Estimated by a model fitted to DFT

formula  method  remark  work of separation [J/m²]
cubic Co₂MnSi (111)/rhombohedral LiRhO₂ (0001) junction  ML-estimated r²SCAN+rVV10  this method failed a lab check: work of separation  1.4
cubic TaC (100)/tetragonal MgF₂ (110) junction  ML-estimated r²SCAN+rVV10  this method failed a lab check: work of separation  0.9
trigonal Ta₂N (10-10)/trigonal Ti₆O (10-10) junction  ML-estimated r²SCAN+rVV10  -  6
cubic Mo₃Si (100)/cubic YZn (110) junction  ML-estimated r²SCAN+rVV10  -  3.2
cubic PtAl (111)/rhombohedral Cs₂O (0001) junction  ML-estimated r²SCAN+rVV10  this method failed a lab check: work of separation  0.7
orthorhombic PtGe₂ (101)/cubic Ti₃AlC (100) junction  ML-estimated r²SCAN+rVV10  -  2.7
W (110) bonded to Zr-terminated orthorhombic perovskite-structured CaZrO₃ (010)  ML-estimated r²SCAN+rVV10  this method failed a lab check: a work of adhesion's change between two substrates  2
monoclinic ZnV₂O₆ (001)/cubic BAs (110) junction  ML-estimated r²SCAN+rVV10  -  1.5
tetragonal Pt₂Si (100)/orthorhombic SrSn (001) junction  ML-estimated r²SCAN+rVV10  -  2
tetragonal ZnSb₂O₆ (100)/cubic CdO (100) junction  ML-estimated r²SCAN+rVV10  -  0.8
monoclinic As₂Se₃ (010)/tetragonal Ba₂ZrO₄ (001) junction  ML-estimated r²SCAN+rVV10  -  0.5
hexagonal Ti₂GaN (0001)/cubic NbN (100) junction  ML-estimated r²SCAN+rVV10  -  3.6
hexagonal CoSn (10-10)/rhombohedral GaGeTe (0001) junction  ML-estimated r²SCAN+rVV10  this method failed a lab check: work of separation  0.7
orthorhombic TiSi (001)/orthorhombic Co₂Si (001) junction  ML-estimated r²SCAN+rVV10  -  3.4
cubic Li₃Sb (110)/tetragonal ZnSnP₂ (110) junction  ML-estimated r²SCAN+rVV10  -  1.2
rhombohedral SnSb₂Te₄ (0001)/orthorhombic LaRhO₃ (110) junction  ML-estimated r²SCAN+rVV10  -  0.8